formula & symmetry & method & remark & top optical phonon [cm⁻¹] \\
\hline
monoclinic ordered Ba$_{0.75}$Sr$_{0.25}$Y$_{2}$CuO$_{5}$ & Pm, #6 & ML-DFT (r2SCAN) & without LO-TO splitting & 647 \\
tetragonal NaBiTe$_{2}$ & I4$_{1}$/amd, #141 & ML-DFT (r2SCAN) & without LO-TO splitting & 146 \\
monoclinic Nd$_{5}$As$_{2}$O$_{10}$Cl & C2/m, #12 & ML-hybrid DFT (HSE06) & without LO-TO splitting & 780 \\
triclinic C$_{30}$H$_{30}$CoN$_{4}$O$_{10}$ & P$\bar{1}$, #2 & ML-r²SCAN+rVV10 & without LO-TO splitting & 3469 \\
orthorhombic Zn$_{2}$CdTeS$_{2}$ & Cmc2$_{1}$, #36 & ML-r²SCAN+rVV10 & without LO-TO splitting & 308 \\
Sr3In2As4 & C2/c & ML-r²SCAN+rVV10 & without LO-TO splitting & 221 \\
monoclinic Li$_{2}$AgH$_{9}$C$_{6}$N$_{12}$ & C2/c, #15 & ML-r²SCAN+rVV10 & without LO-TO splitting & 3494 \\
AgAlAs2Se6 & R-3 & ML-r²SCAN+rVV10 & without LO-TO splitting & 321 \\
tetragonal La$_{3}$Y$_{2}$Al$_{5}$Ni$_{12}$Pd$_{18}$ & P4/mmm, #123 & ML-DFT (r2SCAN) & without LO-TO splitting & 326 \\
MgAu2HfO4 & P3221 & ML-DFT (r2SCAN) & without LO-TO splitting & 717 \\
monoclinic SrAl$_{2}$Bi$_{4}$Au$_{14}$ & P2/m, #10 & ML-DFT (r2SCAN) & without LO-TO splitting & 273 \\
cubic NiV$_{2}$S$_{4}$ & Fd$\bar{3}$m, #227 & ML-r²SCAN+U & without LO-TO splitting & 395 \\
Sr3Ga3TaTi2O14 & P321 & ML-r²SCANh & without LO-TO splitting & 842 \\
orthorhombic Ga$_{7}$Ag$_{5}$As$_{2}$Se$_{8}$O$_{8}$ & P2$_{1}$2$_{1}$2$_{1}$, #19 & ML-r²SCAN+rVV10 & without LO-TO splitting & 755 \\
AgNaHgSiSe4 & P21/c & ML-DFT (r2SCAN) & without LO-TO splitting & 435 \\
monoclinic Mg$_{8}$Te$_{2}$Se$_{4}$SO & P2$_{1}$, #4 & ML-r²SCAN+rVV10 & without LO-TO splitting & 470 \\
triclinic Ba$_{7}$ZrTa$_{16}$O$_{48}$ & P1, #1 & ML-DFT (r2SCAN) & without LO-TO splitting & 888 \\
rhombohedral Zn$_{3}$In$_{2}$Se$_{6}$ & R3, #146 & ML-r²SCAN+rVV10 & without LO-TO splitting & 237 \\
rhombohedral ordered LaGa$_{0.5}$Al$_{0.5}$O$_{3}$ & R$\bar{3}$, #148 & ML-DFT (r2SCAN) & without LO-TO splitting & 743 \\
SrZrSeO6 & P312 & ML-DFT (r2SCAN) & without LO-TO splitting & 692 \\
LiPaRh4S3O6 & C2 & ML-DFT (r2SCAN) & without LO-TO splitting & 692 \\
orthorhombic Ca$_{3}$Cd$_{2}$As$_{2}$Se$_{2}$ & Pnnm, #58 & ML-DFT (r2SCAN) & without LO-TO splitting & 243 \\
monoclinic SiPN$_{3}$ & P2$_{1}$, #4 & ML-DFT (r2SCAN) & without LO-TO splitting & 1286 \\
Mg3Ti2O5(OH)4 & P31m & ML-r²SCAN+rVV10 & without LO-TO splitting & 3608 \\
orthorhombic Tb$_{2}$TeSe$_{2}$ & Immm, #71 & ML-HSEsol & without LO-TO splitting & 190 \\
orthorhombic Cs$_{3}$WH$_{7}$ & Fmm2, #42 & ML-DFT (r2SCAN) & without LO-TO splitting & 1815 \\
monoclinic Ag$_{2}$Ga$_{2}$AlO$_{5}$(OH) & P2$_{1}$/m, #11 & ML-DFT (r2SCAN) & without LO-TO splitting & 2368 \\
triclinic InZr$_{3}$N$_{5}$ & P$\bar{1}$, #2 & ML-DFT (r2SCAN) & without LO-TO splitting & 729 \\
monoclinic Ga$_{4}$V$_{2}$O$_{9}$ & C2/c, #15 & ML-DFT (r2SCAN) & without LO-TO splitting & 766 \\
orthorhombic AgInBr$_{4}$ & P2$_{1}$2$_{1}$2$_{1}$, #19 & ML-r²SCAN+rVV10 & without LO-TO splitting & 228 \\
triclinic Zn$_{2}$Ge$_{9}$TeS$_{15}$O & P$\bar{1}$, #2 & ML-r²SCAN+rVV10 & without LO-TO splitting & 550 \\
monoclinic Sr$_{2}$(TeO$_{3}$)(TeO$_{4}$) & Cm, #8 & ML-DFT (r2SCAN) & without LO-TO splitting & 775 \\